Within ML-r2SCAN on a learned potential's paths, zirconium diffusing interstitially in monoclinic cesium zirconium oxide (Cs4ZrO4) (P2_1/c) (ion charge: 2, path: the easiest) is found to have a barrier height for migration of 1.1 eV.